A fitted model's guesses for possibly hypothetical materials:

compound  symmetry  case  functional  result
BaSrY2F10  Pbcm  -  ML-r2SCAN meta-GGA  hole mass 10.2 m_e
hexagonal Sr7Ca2  P-62m, hexagonal  -  ML-r2SCAN meta-GGA  predicted band gap 0.00 eV
(010)-oriented triclinic Cu2WMoO8 surface  P-1, triclinic  from the bulk band edges  ML-HSE06 hybrid DFT  ionization energy 8.32 eV
monoclinic Ca3Pb4S7  C2/m, monoclinic  at T = 300 K  ML-r2SCAN+rVV10  isotopically pure lattice thermal conductivity 1.49 W/(m K)